Approximate values from a learned model for real and hypothetical materials.

Hg2Ta2O7 (space group Fd-3m), neutral O vacancy; ML-HSE06; total magnetic moment change ΔM upon vacancy formation: -0.009 Bohr magnetons
rhombohedral barium tin oxide (BaSnO3) (space group R-3), neutral O vacancy (V_{O}); ML-r²SCAN; total magnetic moment change ΔM upon vacancy formation: 0.003 Bohr magnetons
monoclinic Ni4Ge4Se3SO24 (space group P21), neutral O vacancy (V_{O}); ML-r²SCAN; total magnetic moment change ΔM upon vacancy formation: 0.000 Bohr magnetons
cubic aluminum vanadium selenide (AlV4Se8) (space group F-43m), neutral Se vacancy (Vac_{Se}); ML-r²SCAN; total magnetic moment change ΔM upon vacancy formation: 1.847 Bohr magnetons
Lu6Zr21N26 (space group Fm-3m), neutral N vacancy; ML-r²SCAN; total magnetic moment change ΔM upon vacancy formation: 0.000 Bohr magnetons
triclinic SiP4S8 (space group P-1), neutral S vacancy (V_{S}); ML-r2SCAN+rVV10; total magnetic moment change ΔM upon vacancy formation: -0.003 Bohr magnetons
tetragonal intermetallic Ti2MnAg (space group P4/mmm), neutral Ti vacancy (V_{Ti}); ML-r²SCAN; total magnetic moment change ΔM upon vacancy formation: 0.719 Bohr magnetons
brownmillerite-type Ca2MnAlO5, neutral O vacancy (V_{O}); ML-r2SCAN+U; total magnetic moment change ΔM upon vacancy formation: 2.043 Bohr magnetons
cubic calcium selenide (CaSe) (space group Fm-3m), neutral Se vacancy (V_{Se}); ML-r2SCAN+rVV10; total magnetic moment change ΔM upon vacancy formation: 0.004 Bohr magnetons
ErFe4Si2 (space group Pnnm), neutral Fe vacancy; ML-r²SCAN (remark: 4f moments left out); total magnetic moment change ΔM upon vacancy formation: -2.040 Bohr magnetons
SrTeO4 (space group P21/c), neutral O vacancy; ML-r²SCAN; total magnetic moment change ΔM upon vacancy formation: 0.000 Bohr magnetons
FrYZnSe3 (space group R32), neutral Y vacancy; ML-r2SCAN+rVV10; total magnetic moment change ΔM upon vacancy formation: 0.958 Bohr magnetons
monoclinic LiSr2SbSe (space group P21/m), neutral Se vacancy (V_{Se}); ML-r²SCAN; total magnetic moment change ΔM upon vacancy formation: 0.003 Bohr magnetons
orthorhombic La5YTh2Mg6Pt2 (space group Pmmm), neutral Pt vacancy (V_{Pt}); ML-r²SCAN; total magnetic moment change ΔM upon vacancy formation: 0.004 Bohr magnetons
BaPd2Be2 (space group I4/mmm), neutral Ba vacancy; ML-r²SCAN; total magnetic moment change ΔM upon vacancy formation: 0.001 Bohr magnetons
rhombohedral Mo5B3N2 (space group R-3m), neutral N vacancy (V_{N}); ML-r²SCAN; total magnetic moment change ΔM upon vacancy formation: -0.002 Bohr magnetons